Surrogate-model predictions

ML-HSE06 hybrid DFT gives the Mo_Ti-Al_Ti associate in anatase TiO2 (space group I41/amd) a pair binding energy for Al_Ti′ + Mo_Ti^{×} -> (Al_Ti-Mo_Ti)′ (> 0 is attractive) of 0.03 eV.
surrogate HSE06 hybrid DFT predicts that the Fe_i-Hf_Ga associate in hexagonal GaN has a pair binding energy for p-type limit, EF = Ev (> 0 is attractive) of -1.07 eV.
surrogate HSE06 hybrid DFT gives Be on C's site next to interstitial N in C (space group Fd-3m) a pair binding energy for neutral defects (> 0 is attractive) of 4.82 eV.
ML-HSE06 hybrid DFT predicts that the K_i-Va_Cd associate in cubic CdTe has a pair binding energy for EF = Ev + Eg/2 (> 0 is attractive) of 0.91 eV.
estimated HSE06 hybrid DFT gives the Li_i-Sc_In associate in zinc-blende InP (space group F-43m) a pair binding energy for Sc_In^{×} + Li_i^{•} -> (Sc_In-Li_i)^{•} (> 0 is attractive) of 0.02 eV.
estimated HSE06 hybrid DFT predicts that the Y_Al-P_N associate in wurtzite AlN has a pair binding energy for P_N^{×} + Y_Al^{×} -> (P_N-Y_Al)^{×} (> 0 is attractive) of -0.26 eV.
ML-predicted HSE06 hybrid DFT predicts that the Va_Zr-Va_Zr associate in baddeleyite (ZrO2) has a pair binding energy for EF = Ev + Eg/2 (> 0 is attractive) of -1.11 eV.
ML-HSE06 hybrid DFT gives the Se_S-Hf_W associate in 2H-WS2 (space group P63/mmc) a pair binding energy for Hf_W′ + Se_S^{×} -> (Hf_W-Se_S)′ (> 0 is attractive) of 0.04 eV.
ML-predicted HSE06 hybrid DFT predicts that the P_Si-Li_Si associate in β-Si3N4 has a pair binding energy for Li_Si′ + P_Si^{•} -> (Li_Si-P_Si)^{×} (> 0 is attractive) of 1.31 eV.
ML-HSE06 hybrid DFT predicts that La on Mo's site next to W on Mo's site in 2H-MoS2 (space group P63/mmc) has a pair binding energy for La_Mo^{×} + W_Mo^{×} -> (La_Mo-W_Mo)^{×} (> 0 is attractive) of 0.07 eV.
ML-HSE06 hybrid DFT predicts that La on Sn's site next to N on O's site in rutile SnO2 (space group P42/mnm) has a pair binding energy for neutral defects (> 0 is attractive) of 0.5 eV.
ML-estimated HSE06 hybrid DFT predicts that the Cu_i-F_O associate in polar orthorhombic HfO2 (space group Pca21) has a pair binding energy for F_O^{•} + Cu_i^{•} -> (F_O-Cu_i)^{••} (> 0 is attractive) of -0.06 eV.
ML-predicted HSE06 hybrid DFT predicts that the Cr_Si-B_Si associate in zinc-blende Si0.5Ge0.5 (alloy in an ordered configuration) has a pair binding energy for B_Si′ + Cr_Si^{×} -> (B_Si-Cr_Si)′ (> 0 is attractive) of 0.06 eV.
ML-HSE06 hybrid DFT gives the In_Sr-In_Sr associate in tetragonal SrTiO3 a pair binding energy for neutral defects (> 0 is attractive) of 0.04 eV.
ML-estimated HSE06 hybrid DFT gives the Cr_i-O_Ge associate in diamond-cubic Ge (space group Fd-3m) a pair binding energy for neutral defects (> 0 is attractive) of 2.19 eV.
estimated HSE06 hybrid DFT gives the Sr_Ga-Be_Ga associate in zinc-blende GaAs a pair binding energy for Be_Ga′ + Sr_Ga^{×} -> (Be_Ga-Sr_Ga)′ (> 0 is attractive) of 0.37 eV.